{"compound": "Ir(001) on Mo-ended Mo3Si(001) (A15 structure)", "method": "ML-r2SCAN+rVV10", "remark": "this method failed a lab check", "ideal work of separation [J/m²]": 5.29}
{"compound": "(213)-oriented tetragonal B2 Ce1 Ir1 Sc2 surface", "space_group": "I4/mmm", "method": "ML-DFT-r2SCAN", "E_surf [J/m²]": 1.44}
{"compound": "trigonal Ag2 Al1 O8 Rb1 V2", "space_group": "P-3", "method": "ML-r2SCAN+U", "remark": "without LO-TO splitting", "highest-frequency Γ mode without LO–TO splitting [cm^-1]": 953}
{"compound": "orthorhombic Cu1 Ga3 O6", "space_group": "Pna21", "method": "ML-DFT-r2SCAN", "modulus of rigidity [GPa]": 80}
{"compound": "monolayer BiOI on Pt(111)", "method": "ML-r2SCAN+rVV10 with HSE06 band edges", "remark": "this method failed a lab check", "Schottky barrier Φn [eV]": -0.13}
{"compound": "(111)-oriented orthorhombic Co1 Rh1 V16 surface", "space_group": "Fmmm", "method": "ML-DFT-r2SCAN", "r²SCAN adsorption energy of H [eV]": -1.06}
{"compound": "1L-HfS2 supported on Mg(0001)", "method": "ML-r2SCAN+rVV10 with HSE06 band edges", "remark": "this method failed a lab check", "Schottky barrier Φn [eV]": 0.26}
{"compound": "tetragonal Be1 Cd1 In2 N4", "space_group": "I-42m", "method": "ML-DFT-r2SCAN", "electronic dielectric constant": 8.5}